| crystal | symmetry | case | functional | remark | result |
|---|---|---|---|---|---|
| Ga1 La1 O3 | R-3c, no. 167 | (10-11)-oriented surface, from the bulk band edges | ML-hybrid DFT (HSE06) | - | ionization energy 6.41 eV |
| BaLu2S4 | Cmcm | S vacancy | ML-r2SCAN+rVV10 with HSE06 band edges | further charges may be stable | (-/0) acceptor level above the valence band 2.67 eV |
| Sb2 Sr2 Zn1 | Cmc2_1, no. 36 | - | ML-r2SCAN+rVV10 | - | me* 0.261 m₀ |
| Co4 S4 Sc1 | P-43m, no. 215 | - | ML-r2SCAN+rVV10 | - | ΔEf -0.64 eV atom⁻¹ |